* K5InTe4 (space group No. 11), (001) surface: ML-r²SCAN+rVV10 IP 3.83 eV
* AlAs0.4375P0.0625Sb0.5/Cd0.4375Mg0.5625Se on GaAs0.4375Sb0.5625(110): ML-HSE06+SOC (remark: this method failed a lab check) Ec(Cd0.4375Mg0.5625Se) - Ec(AlAs0.4375P0.0625Sb0.5) -0.56 eV
* Ag3Sn2Si3P6 (space group No. 217): ML-HSEsol E_f -0.15 eV per atom
* body-centered cubic gold, dilute Ti solute: ML-r2SCAN impurity solution energy relative to its pure element -1.14 eV
* KHfO(NbO4) (space group No. 33): ML-HSE06 predicted energy band gap 4.89 eV
* La5RhS4 (space group No. 139): ML-r²SCAN+rVV10 plasma energy 3.48 eV
* ordered S0.25Te0.75Cr (space group No. 194): ML-r²SCAN+rVV10 shear modulus μ 29.1 GPa
* SrZn2As2 (space group No. 164), V_Sr: ML-r²SCAN with HSE06 band edges (remark: further charges may be stable) acceptor ionization energy (0/-) 0.02 eV